# A fitted model's guesses for possibly hypothetical materials

InLiNaCsO3 (C2/m, no. 12) was studied in ML-PBE0, where its estimated band gap equals 4.48 eV. Within ML-r2SCAN+rVV10, NaBaLiGeS4 (P-421m, no. 113) is found to have a formation energy of -1.43 eV/atom. As32In7Si17Te44 glass was studied in ML-r2SCAN+rVV10 (remark: a learned potential made the glass), where its Young's modulus equals 22.2 GPa. MoHgTe2 (P63/mmc, no. 194) was studied in ML-HSE06, where its estimated band gap equals 1.07 eV.